formula; functional; remark; formation energy relative to the pure elements [eV atom⁻¹]
amorphous Ti86W14 oxide; ML-r²SCAN+rVV10; a learned potential made the glass; -3.1
As16Sb6Se78 glass (at.%); ML-r²SCAN+rVV10; a learned potential made the glass; 0.0
Ge30Si42Sb28 glass (at.%); ML-r²SCAN+rVV10; a learned potential made the glass; 0.2
(Al2O3)0.338(SiO2)0.462(Y2O3)0.131(B2O3)0.069 glass; ML-r²SCAN+rVV10; a learned potential made the glass; -3.2
ZrO2–SiO2 glass (86 mol% ZrO2, 14 mol% SiO2); ML-r²SCAN+rVV10; a learned potential made the glass; -3.6
amorphous Zr86Ti14; ML-r²SCAN; a learned potential made the glass; 0.1
amorphous silicon aluminum oxynitride (Si₀.₆Al₀.₄O₀.₉₅₇N₀.₅₆₂); ML-r²SCAN+rVV10; a learned potential made the glass; -2.3
Si41Se24S35 glass (at.%); ML-r²SCAN+rVV10; a learned potential made the glass; -0.4
amorphous Ir76Ti12Sr12 oxide; ML-r²SCAN+rVV10; a learned potential made the glass; -1.7
(HfO2)0.514(ZrO2)0.393(Y2O3)0.093 glass; ML-r²SCAN+rVV10; a learned potential made the glass; -3.7
Fe52B11P37 glass (at.%); ML-r²SCAN; a learned potential made the glass; -0.1
amorphous Cu45La46Zr9; ML-r²SCAN; a learned potential made the glass; 0.0
(PbO)0.512(Nb2O5)0.183(ZrO2)0.268(Bi2O3)0.037 glass; ML-r²SCAN+rVV10; a learned potential made the glass; -2.5
Ge12As17Sb40S31 glass (at.%); ML-r²SCAN+rVV10; a learned potential made the glass; 0.0
amorphous Ti35Hf33Al32 oxide; ML-r²SCAN+rVV10; a learned potential made the glass; -3.4
Ga9Ge28Si26Te37 glass (at.%); ML-r²SCAN+rVV10; a learned potential made the glass; 0.1
Fe50Ti7B43 glass (at.%); ML-r²SCAN; a learned potential made the glass; -0.1
Fe64Ta6B12P18 glass (at.%); ML-r²SCAN; a learned potential made the glass; -0.1
(SnO2)0.575(K2O)0.198(GeO2)0.228 glass; ML-r²SCAN+rVV10; a learned potential made the glass; -1.8
Zr69Mn17La14 glass (at.%); ML-r²SCAN; a learned potential made the glass; 0.1
(Bi2O3)0.63(In2O3)0.37 glass; ML-r²SCAN+rVV10; a learned potential made the glass; -1.5
amorphous Si96Ni4 oxynitride with 27% N; ML-r²SCAN+rVV10; a learned potential made the glass; -2.3
Ge45Si18Se37 glass (at.%); ML-r²SCAN+rVV10; a learned potential made the glass; -0.1
Ni61W10Te29 glass (at.%); ML-r²SCAN; a learned potential made the glass; 0.0